Machine-learning estimates, not calculations

| Compound | Space group | System | Method | Migration barrier [eV] |
|---|---|---|---|---|
| SiC | F-43m | Ni migration by the interstitial mechanism, 3C, charge +1 | ML-DFT-HSE06 | 1.87 |